Calculated results with some random noise added

monoclinic HfO2, W_Hf-H_i complex by approximate HSE06 -> charge transition level (0/-1) below the conduction band minimum 1 eV